Surrogate-model predictions

| crystal | system | theory | remark | result |
|---|---|---|---|---|
| silicon | N_i interstitial next to interstitial Na | estimated HSE06 | shallow levels aren't counted | transition level above valence band (+2/+1) 0.06 eV |
| InGaAs2 | interstitial B, q = -1, ordered zinc-blende | ML-r2SCAN | - | energy barrier for diffusion (excluding formation) 0.99 eV |